A fitted model's guesses (not simulated directly):

SiO2/HfO2 (amorphous, oxide dipole layer with Sm/Te = 75/25) by ML-DFT (r2SCAN) (remark: a learned potential made the glass; this method failed a lab check; the HfO2 is largely crystalline) → threshold shift -0.492 V
amorphous SiO2/HfO2 with an oxide layer of V by ML-DFT (r2SCAN) (remark: a learned potential made the glass; this method failed a lab check; the HfO2 is largely crystalline) → threshold shift -0.233 V